These calculated values have been blurred a little, so none is exact

crystal, symmetry, case, theory, remark, result
zinc-blende GaAs, "F-43m, #216", "zinc interstitial migration, neutral charge state", approximate r²SCAN, -, migration energy (Em) for three-dimensional transport 1.23 eV
wurtzite GaN, "P63mc, #186", "tin interstitial migration, 2+ charge state", approximate HSE06, -, migration barrier within the (0 0 1) plane 1.31 eV
rutile GeO2, "P42/mnm, #136", "chromium interstitial migration, 3+ charge state, unpaired electrons: 3", approximate r²SCAN, -, migration barrier height along [1 0 0] 2 eV
hexagonal BN, "P63/mmc, #194", "gallium interstitial migration, 1+ charge state", approximate HSE06, -, migration barrier within the (0 0 1) plane 0.31 eV
wurtzite ZnO, "P63mc, #186", "platinum interstitial migration, neutral charge state", approximate HSE06, -, migration barrier within the (0 0 1) plane 1.13 eV
ordered crystalline InGaZnO4, "P2/m, #10", "aluminum interstitial migration, 3+ charge state", approximate r²SCAN, "r2SCAN's barrier changed by +0.46 eV from the smaller supercell to the larger, so it may not be converged in the cell's size; In r2SCAN a form with the displaced host atom further from the guest, or the host further rearranged, lies up to 0.2 eV below the lowest compact form", migration barrier height along [0 1 0] 1.73 eV
zircon-type ZrSiO4, "I41/amd, #141", "tin interstitial migration, 4+ charge state", approximate HSE06, "In r2SCAN a form with the displaced host atom further from the guest, or the host further rearranged, lies up to 0.6 eV below the lowest compact form", migration barrier height along [0 0 1] 0.49 eV
rock-salt MgO, "Fm-3m, #225", "chlorine interstitial migration, 1- charge state", approximate r²SCAN, -, migration energy (Em) for three-dimensional transport 1.08 eV
Ga2O3, C2/m, "Cl migration by the interstitial mechanism, β-phase, charge -1", approximate HSE06, -, migration barrier height along [0 1 0] 0.4 eV
garnet Y3Al5O12, "Ia-3d, #230", "palladium interstitial migration, neutral charge state", approximate HSE06, -, migration energy (Em) for three-dimensional transport 0.7 eV
Al2O3, C2/m, "Zr migration by the vacancy mechanism, θ-phase, on Al's site, paired with a vacancy of Al, charge -2", approximate HSE06, -, migration barrier height along [0 1 0] 2.89 eV
bulk 2H-WS2, "P63/mmc, #194", "germanium interstitial migration, 2+ charge state", approximate HSE06, "r2SCAN's barrier changed by -0.18 eV from the smaller supercell to the larger, so it may not be converged in the cell's size", migration barrier within the (0 0 1) plane 1.14 eV
wurtzite BeO, "P63mc, #186", "sodium interstitial migration, 1+ charge state", approximate HSE06, -, migration barrier within the (0 0 1) plane 0.8 eV
SnO2, P42/mnm, "Zr migration by the interstitial mechanism, rutile, charge +4", approximate r²SCAN, -, migration barrier height along [0 0 1] 1.61 eV
bixbyite Y2O3, "Ia-3, #206", "diffusion of yttrium-site gallium via yttrium vacancies, 3- charge state", approximate HSE06, -, migration energy (Em) for three-dimensional transport 2.13 eV
zinc-blende CdTe, "F-43m, #216", "iron interstitial migration, 1+ charge state, unpaired electrons: 3", approximate r²SCAN, "The search reached its limit of time before it had tried every likely hop, so a lower path is likelier than usual", migration energy (Em) for three-dimensional transport 1.05 eV